Mg(0001) on Mo5Si3(101) (W5Si3 structure) by ML-r²SCAN+rVV10 (remark: this method failed a lab check) → work of separation 2.39 J/m^2
RuB2(110) with a Ni(111) overlayer by ML-r²SCAN+rVV10 (remark: this method failed a lab check) → work of separation 4.37 J/m^2
La(111) on BaSO4(001) (baryte structure) by ML-r²SCAN+rVV10 (remark: this method failed a lab check) → work of separation 0.70 J/m^2
YSi(010) with an Al(111) overlayer by ML-r²SCAN+rVV10 (remark: this method failed a lab check) → work of separation 1.81 J/m^2
Zr-ended ZrB2(0001) with a Nb(110) overlayer by ML-r²SCAN+rVV10 (remark: this method failed a lab check) → work of separation 4.26 J/m^2
Ta-ended Ta2B(001) with a Zn(0001) overlayer by ML-r²SCAN+rVV10 (remark: this method failed a lab check) → work of separation 3.36 J/m^2
B-ended W2B(001) with a Pd(111) overlayer by ML-r²SCAN+rVV10 (remark: this method failed a lab check) → work of separation 4.30 J/m^2
K-ended KMgF3(001) with an Al(111) overlayer by ML-r²SCAN+rVV10 (remark: this method failed a lab check) → work of separation 0.25 J/m^2
Mo2N(101) with a La(111) overlayer by ML-r²SCAN+rVV10 (remark: this method failed a lab check) → work of separation 3.19 J/m^2
ThO2(111) with a Co(0001) overlayer by ML-r²SCAN+rVV10 (remark: this method failed a lab check) → work of separation 1.24 J/m^2
N-ended MoN(11−20) with a Nb(110) overlayer by ML-r²SCAN+rVV10 (remark: this method failed a lab check) → work of separation 4.17 J/m^2
Bi(0001) on GaPO4(01−12) (berlinite structure) by ML-r²SCAN+rVV10 (remark: this method failed a lab check) → work of separation 0.32 J/m^2